Estimates from a network trained on simulations for real and hypothetical materials:

ML-r2SCAN+rVV10 predicts that rhombohedral As(0001) on a cubic Rh(111) substrate, fit 4 (remark: this method failed a lab check) has a work of interfacial separation of 2.5 J m-2.